Compound	Symmetry	Case	Functional	Cv-weighted anharmonic phonon linewidth as % of frequency
Na3LiNb4O12 (sodium lithium niobium oxide)	Pmm2, #25	300 K	ML-r2SCAN	5.5
SrBiSOSe2	P21/m, #11	300 K	ML-r2SCAN	4.4
CsErO2 (cesium erbium oxide)	R-3m, #166	300 K	ML-r2SCAN	2.1
SrCl2	R-3m	at 300 K	ML-r2SCAN+rVV10	3.5
AsTeSe	C2/m, #12	300 K	ML-r2SCAN+rVV10	4.9
Ba2HoRuO6	P21/c	at 300 K	ML-r2SCAN	2.6
ZnNiAl4O8 (zinc nickel aluminum oxide)	R3m, #160	300 K	ML-r2SCAN	1.5
MgGa2S4 (magnesium gallium sulfide)	P-42m, #111	300 K	ML-r2SCAN+rVV10	0.7
Tl4In2Cr3Ti3Se16	P-1, #2	300 K	ML-r2SCAN+rVV10	5.0
PbCrSi4O10	P4/ncc	at 300 K	ML-r2SCAN+U	5.5
Gd2HfO5	P21/c	at 300 K	ML-r2SCAN	4.1
NaMnGaSe3 (sodium manganese gallium selenide)	Cm, #8	300 K	ML-r2SCAN	3.0
ZnPtO3 (zinc platinum oxide)	R-3, #148	300 K	ML-r2SCAN+U	1.5
Cu2HgB4Pd2O12	Pbcm, #57	300 K	ML-r2SCAN	2.3
Dy2Y2Zr3S3O12	P3, #143	300 K	ML-r2SCAN	2.3
AlPtNbO6 (aluminum platinum niobium oxide)	P-31c, #163	300 K	ML-r2SCAN+U	1.2